compound	space group	case	functional	remark	result
Zn4Ga6Sn2Ir3Au9	P4mm, no. 99	-	ML-r2SCAN meta-GGA	-	imaginary dielectric function ε2 (interband only) at 2 eV 17.8
Y8NO3S3	R-3m, no. 166	-	ML-r2SCAN+rVV10	-	abs. cross section per particle volume (small sphere in water, 700–1350 nm) 6.89 μm²/μm³
La2(SO4)(TeO3)2	C2/c, no. 15	-	ML-r2SCAN meta-GGA	-	ionic contribution to the dielectric constant 8.0
R-3m KHoS2(0001) deposited on Pm-3m Mg3NF3(100)	-	-	ML-r2SCAN+rVV10 with HSE06 band edges	4f levels left out	Ec(film) - Ec(substrate) 0.94 eV
Hg0.375Zn0.625S0.25Te0.75/Al0.0625Ga0.9375As0.75P0.25 on GaSb(001)	-	-	ML-HSE06 + SOC	-	predicted energy gap of the first layer 0.82 eV
strontium fluorapatite (Sr5(PO4)3F)	-	at 300 K	ML-r2SCAN meta-GGA	-	heat-capacity-weighted anharmonic phonon linewidth as a percentage of frequency 5.05
Mn4Pt	C2/m, no. 12	-	ML-r2SCAN meta-GGA	-	maximum plasma frequency 3.90 eV
Co7Zn	Fm-3m	-	ML-r2SCAN meta-GGA	-	average interband ε₂ between 800 and 2500 nm 46.4
Sr2RuIrIn4	Amm2, no. 38	-	ML-r2SCAN meta-GGA	probably metallic, and in good metals electrons carry most of the heat	minimum lattice thermal conductivity κ_min 0.480 W/m-K
Sm6Co2Ga	Immm, no. 71	-	ML-r2SCAN meta-GGA	-	formation energy E_f calculated with spin–orbit coupling (SOC) -0.18 eV per atom
La3ZrIr8	R3m, no. 160	-	ML-r2SCAN meta-GGA	-	T_lum (film thickness 10 nm) 14.6 %
Ca5P3F	P63/mcm	(11-20) surface, from the bulk band edges	ML-HSE06 hybrid DFT	-	electron affinity 2.13 eV